Surrogate-model predictions

ML-estimated r²SCAN+rVV10 run on Ca3BN3(110) covered by Nb3Au(100) (remark: this method failed a lab check: work of separation) finished: interfacial work of separation = 2.31 J m⁻²
ML-estimated r²SCAN+rVV10 run on InGaP2(100) [zincblende (110)] covered by cubic La2O3(110) finished: interfacial work of separation = 1.43 J m⁻²
ML-estimated r²SCAN+rVV10 run on Si2CN4(100) covered by Rh(111) (remark: this method failed a lab check: work of separation) finished: interfacial work of separation = 1.97 J m⁻²
ML-estimated r²SCAN+rVV10 run on I4/m Nb5Te4(110) on I4/mcm Ni2B(110) finished: interfacial work of separation = 2.12 J m⁻²
ML-estimated r²SCAN+rVV10 run on triclinic HfZrO4(001) [baddeleyite (001)] covered by NbGa3(001) (remark: this method failed a lab check: work of separation) finished: interfacial work of separation = 1.88 J m⁻²
ML-estimated r²SCAN+rVV10 run on NbB(001) covered by fcc Co(111) finished: interfacial work of separation = 4.26 J m⁻²
ML-estimated r²SCAN+rVV10 run on Zr2Se(010) covered by Cr(111) finished: interfacial work of separation = 2.96 J m⁻²
ML-estimated r²SCAN+rVV10 run on LaYO3(001) covered by ThSe2(101) finished: interfacial work of separation = 1.21 J m⁻²